Properties predicted by machine learning

Task: estimate the ML-r²SCAN+rVV10 result for β-ThCl₄(001)/trigonal BaZnO₂(011̄2) (remark: this method failed a lab check).
Answer: work of separation 1.09 J/m^2

Task: estimate the ML-r²SCAN+rVV10 result for tetragonal CdGeAs₂(101)/zircon-type CaCrO₄(101) (remark: this method failed a lab check).
Answer: work of separation 0.44 J/m^2

Q: What does ML-r²SCAN+rVV10 give for matlockite-type PbBrF(001)/orthorhombic BaNb₂O₆(021) (remark: this method failed a lab check)?
A: The work of separation is 0.38 J/m^2.

Q: What does ML-r²SCAN+rVV10 give for P63/mmc AuSn(0001) on I41/amd Sn(100) (remark: this method failed a lab check)?
A: The work of separation is 1.55 J/m^2.

Task: estimate the ML-r²SCAN+rVV10 result for Pm-3m AuZn(100) on Fm-3m Li2S(111) (remark: this method failed a lab check).
Answer: work of separation 0.76 J/m^2

Q: What does ML-r²SCAN+rVV10 give for hexagonal MoC(101̄1)/hexagonal Zn(0001) (remark: this method failed a lab check)?
A: The work of separation is 2.57 J/m^2.

Task: estimate the ML-r²SCAN+rVV10 result for orthorhombic BaB₂Se₆(001)/tetragonal ScVO₄(101) (remark: this method failed a lab check).
Answer: work of separation 0.40 J/m^2

Q: What does ML-r²SCAN+rVV10 give for chalcopyrite MgGeP₂(001)/rhombohedral Bi₂Te₂S(0001) (remark: this method failed a lab check)?
A: The work of separation is 0.39 J/m^2.